None of the values below was calculated or measured; each is a machine-learned estimate of what the named method would yield. Some random noise has been added.

Modelling Cr at an interstitial site with H substituting for O as its nearest neighbour in BeO with ML-estimated HSE06, one finds that the binding energy (cost of moving the two defects far apart, all species neutral) is about 4.14 eV.
Note that the ML-estimated HSE06 neutral-pair binding energy (positive when the pair is more stable than its separate neutral parts) for a single Au interstitial directly beside interstitial Hf in Hf0.5Zr0.5O2 in hafnia's polar orthorhombic form, with Hf and Zr in alternate (001) planes is 3.12 eV.
The ML-estimated HSE06 functional places the binding energy (energy released when two neutral defects form a neutral pair) for As occupying one O site directly beside substitutional Ru on the In site in In2O3 at about 0.5 eV.
Within ML-estimated HSE06, the binding energy (drop in energy from two distant neutral defects to one neutral pair) for the Cr_i defect and the Cd_Ge substitutional defect side by side in germanium comes to 2.06 eV.
Estimated relaxed work of adhesion for the Cu(111)/LaGaO3(100) (orthorhombic perovskite structure) interface after the addition of an amount of S equivalent to 0.68 ML (remark: not checked against measurements) (ML-estimated r2SCAN): 0.15 J/m².
For the neutral-interstitial binding energy of the complex formed when Cr at an interstitial site joins the vacancy-dopant cluster AlV in Si (Fd-3m), ML-estimated HSE06 yields 2.2 eV.
Here the segregation energy (best interface site versus semiconductor bulk, negative values favour pile-up) for C at a site normally held by Si at the interface of Sr5Ge3 (relaxed from COD 8101451) on SiGe(001) (remark: an idealized interface) is given by ML-estimated r2SCAN as -0.1 eV.
If you need the segregation energy (negative when the best interface site is more stable than a site inside the semiconductor) for interstitial Ta sitting between the LaSn3 (relaxed from COD 5910073) film and the Si(110) surface (remark: an idealized interface), ML-estimated r2SCAN gives -2.2 eV.
